{"formula": "aluminium titanate", "sg": "Cmcm, No. 63", "case": "point defect Si_{Al}, in the growth environment that most promotes this defect", "xc": "ML-r2SCAN with HSE06 band edges", "remark": "further charges may be stable", "E_form (EF at midgap) [eV]": -0.44}
{"formula": "CdTe", "sg": "F-43m", "case": "In on Cd's site, in the growth that favours it most", "xc": "ML-r2SCAN+rVV10 with HSE06 band edges", "remark": "further charges may be stable", "E_form (EF at midgap) [eV]": -0.05}
{"formula": "Bi2AgFr5", "sg": "R-3m, No. 166", "case": "point defect Ag_{Fr}, in the growth environment that most promotes this defect", "xc": "ML-r2SCAN+rVV10 with HSE06 band edges", "remark": "further charges may be stable", "E_form (EF at midgap) [eV]": 0.97}
{"formula": "Sc3YSb12S24", "sg": "P-1, No. 2", "case": "point defect N_{S}", "xc": "an ML model of the study of a defect (r2SCAN, against HSE06's band edges)", "remark": "further charges may be stable", "defect formation energy E_f (EF at midgap, most favorable chemical potentials) [eV]": 1.92}
{"formula": "Ba3Nb2O18P4", "sg": "P-1, No. 2", "case": "point defect Br_{O}, in the growth environment that most promotes this defect", "xc": "ML-r2SCAN with HSE06 band edges", "remark": "further charges may be stable", "E_form (EF at midgap) [eV]": 0.40}
{"formula": "Al4Si2GeC5", "sg": "Cmm2, No. 35", "case": "point defect Ni_{C}, in the growth environment that most promotes this defect", "xc": "ML-r2SCAN with HSE06 band edges", "remark": "further charges may be stable", "E_form (EF at midgap) [eV]": 2.84}
{"formula": "CdAg2SiTeSe3", "sg": "Cm, No. 8", "case": "point defect Dy_{Cd}, in the growth environment that most promotes this defect", "xc": "ML-r2SCAN+rVV10 with HSE06 band edges", "remark": "further charges may be stable", "E_form (EF at midgap) [eV]": 1.37}
{"formula": "YSbSe3", "sg": "P2_1/m, No. 11", "case": "point defect F_{Se}, in the growth environment that most promotes this defect", "xc": "ML-r2SCAN+rVV10 with HSE06 band edges", "remark": "further charges may be stable", "E_form (EF at midgap) [eV]": 1.23}